| formula | symmetry | method | remark | result |
|---|---|---|---|---|
| BaRhAsO6 | P312 | ML-PBEsol+U | without LO-TO splitting | ω_max(Γ) 682 cm⁻¹ |
| amorphous Sn47In24Mo19Zn10 oxide | - | ML-r2SCAN | a learned potential made the glass | ε_s 15.3 |